Compound; Symmetry; Method; Electron-phonon resistivity at 300 K [uOhm cm]
cubic Ba₃Au₅; #200; ML-DFT-r2SCAN; 46.4
cubic Po₃Te₂Rh₃Se; #198; ML-PBEsol + spin-orbit coupling; 74
tetragonal Sn₄NiSi; #124; ML-DFT-PBEsol; 18.1
ZnRu4O10; P42/mnm; ML-DFT-r2SCAN; 61
tetragonal BeZn₁₂Fe₄MoRu; #82; ML-DFT-r2SCAN; 54
LaPt2; P63/mmc; ML-PBEsol + spin-orbit coupling; 57
tetragonal Ba₂TaO₄; #139; ML-PBEsol + spin-orbit coupling; 35.8
tetragonal Sr₇EuAg₁₄Ge₁₅; #139; ML-DFT-r2SCAN; 38.2
AuAgPd; P-62m; ML-DFT-r2SCAN; 4.30
monoclinic Pm₃Mg₅Zr₂Pt₃Rh₄; #11; ML-DFT-r2SCAN; 49
triclinic Fe₃Ga; #2; ML-DFT-PBEsol; 20.9
monoclinic V₄Be₅Si₃; #10; ML-DFT-PBEsol; 24.9
orthorhombic ZrRhNi; #62; ML-DFT-r2SCAN; 39.7
tetragonal Y₂MnGa₈; #123; ML-DFT-r2SCAN; 33.0
orthorhombic CaNiAl₂; #63; ML-DFT-r2SCAN; 14.6
tetragonal DyMo₄Au₅; #90; ML-DFT-r2SCAN; 39.9